formula; theory; remark; result
Si₀.₆Al₀.₄N₁.₂/1L-MoS₂ insulator-semiconductor interface; ML-r2SCAN with hybrid band edges; "a learned potential made the glass; this method failed a lab check"; conduction band offset (Si₀.₆Al₀.₄N₁.₂ minus MoS₂) 1.64 eV
P₀.₈Sc₀.₂O₂.₃/4H-SiC insulator-semiconductor interface; ML-r2SCAN with hybrid band edges; "a learned potential made the glass; this method failed a lab check"; conduction band offset (P₀.₈Sc₀.₂O₂.₃ minus 4H-SiC) 4.20 eV
Si₀.₁Zr₀.₉O₂/1L-MoS₂ insulator-semiconductor interface; ML-r2SCAN with hybrid band edges; "a learned potential made the glass; this method failed a lab check"; conduction band offset (Zr₀.₉Si₀.₁O₂ minus MoS₂) 1.89 eV
Ca₀.₆Hf₀.₄S₁.₄/InAs insulator-semiconductor interface; ML-r2SCAN with hybrid band edges; "a learned potential made the glass; this method failed a lab check"; conduction band offset (Ca₀.₆Hf₀.₄S₁.₄ minus InAs) 2.62 eV